# Approximate values from a learned model for known or invented materials (not calculations)

ML-r²SCAN+U gives monoclinic MgMoO4 (space group C2/m, #12) an energy separation to the next conduction band of the same spin of 0.01 eV.
ML-r2SCAN gives TiCuAl2 (space group I4/mmm) a cell volume per atom of 14.4 Å3/atom.